Compound, Method, Remark, Unrelaxed interfacial separation energy per unit area [J m⁻²]
alumina covered by crystalline ZrTi, ML-r2SCAN meta-GGA, a learned potential made the glass, 4.2
largely disordered IrZr on amorphous Al2O3 with 2 O/nm² between them, ML-r2SCAN meta-GGA, a learned potential made the glass, 3.7
"alumina covered by MoRu, with 7 O/nm² at the interface", ML-r2SCAN meta-GGA, a learned potential made the glass, 1.9
"alumina covered by TaZn, with 7 O/nm² at the interface", ML-r2SCAN meta-GGA, a learned potential made the glass, 2.3